Calculated results with some random noise added

approximate HSE06 predicts that a Ge atom occupying an Y site paired with a V_Y vacancy in bixbyite Y2O3 (remark: Ge_Y–v_Y(-4) may not be converged) has an energy of the -2/-4 transition above the valence band top of 4.41 eV.

approximate HSE06 gives the C_O substitutional defect in the first coordination shell of Mg on the Ga sublattice in beta-Ga2O3 [C2/m] (remark: C_O–Mg_Ga(+5) has rearranged away from the named sites; C_O–Mg_Ga(+5) may not be converged; the host may rearrange around C_O–Mg_Ga(+3); the host may rearrange around C_O–Mg_Ga(+5)) a +5/+3 charge-state transition energy above the VBM of 1.95 eV.

approximate r2SCAN gives Si_i in the 0 charge state in SnO [P4/nmm] (tetragonal) (remark: In r2SCAN a form with the displaced host atom further from the guest, or the host further rearranged, lies up to 0.2 eV below the lowest compact form; In r2SCAN, at the lowest form, the triplet lies only +0.07 eV from the closed shell before it relaxes, and no path was calculated in it) a migration enthalpy (within the (0 0 1) plane) of 1.35 eV.

approximate HSE06 predicts that Ca on the Hf site next to W in place of one Hf atom in monoclinic HfO2 [P21/c] (remark: the host may rearrange around Ca_Hf–W_Hf(+3); the host may rearrange around Ca_Hf(0)) has a pair binding energy (Ca_Hf(0) + W_Hf(+2) + h⁺ → Ca_Hf–W_Hf(+3)) of 0.88 eV.